Estimated by a model fitted to DFT

A complex of a boron atom occupying a carbon site and fluorine on the carbon site in 4H-SiC was studied in ML-predicted HSE06, where its neutral-state association energy equals 3.26 eV. A complex of Ba on the Al sublattice and a single Re atom replacing Al at nearest-neighbour separation in α-Al2O3 was studied in ML-predicted HSE06, where its pair binding energy at total charge +3 equals 1.23 eV. Within surrogate HSE06, substitutional Fe on the Hf site and one Be atom in place of a host Hf atom on neighbouring sites in monoclinic HfO2 is found to have a neutral complex dissociation energy of 0.87 eV. Li at an interstitial site adjacent to Mg substituting for Si in silicon was studied in ML-estimated HSE06, where its pair binding energy (Mg_Si(-1) + Li_i(+1) → Mg_Si–Li_i(0)) equals 0.81 eV. A W_Zr substitution next to interstitial nickel in monoclinic ZrO2 was studied in ML-HSE06, where its energy lowering upon pairing, W_Zr(-1) + Ni_i(0) → W_Zr–Ni_i(-1) equals 0.62 eV.